## MgAuGa6 (space group P4/mmm)
ML-r²SCAN results
D(E_F): 0.307 per eV per atom

## Sr6Ti3Co6As6N7 (space group C2/m)
ML-r²SCAN results
D(E_F): 0.239 per eV per atom

## Sc4PtRu5 (space group P4/mmm)
ML-r²SCAN results
D(E_F): 0.74 per eV per atom

## ZnCo₃Sr₂ (space group R3̄m, #166)
ML-r²SCAN results
D(E_F): 0.412 per eV per atom

## Zn₄PdTi₅ (space group Pmmm, #47)
ML-r²SCAN results
D(E_F): 0.580 per eV per atom

## Zn₂Rb₃CsF₉ (space group P3̄m1, #164)
ML-r²SCAN results
D(E_F): 0.220 per eV per atom

## AuGa₄Ti₃Ca₂ (space group P4̄m2, #115)
ML-r²SCAN results
D(E_F): 0.465 per eV per atom

## Zn2AuAl2 (space group P4/mbm)
ML-r²SCAN results
D(E_F): 0.258 per eV per atom

## LiPtSn2 (space group Fm-3m)
ML-r²SCAN results
D(E_F): 0.292 per eV per atom

## Fe₄Ge₇IrPt₇Rh₈ (space group P3̄, #147)
ML-r²SCAN results
D(E_F): 0.421 per eV per atom

## Pt₂Cu₂Sc₂Sr (space group C2/m, #12)
ML-r²SCAN results
D(E_F): 0.567 per eV per atom

## AlCu₂Pt₂ (space group P4/mbm, #127)
ML-r²SCAN results
D(E_F): 0.256 per eV per atom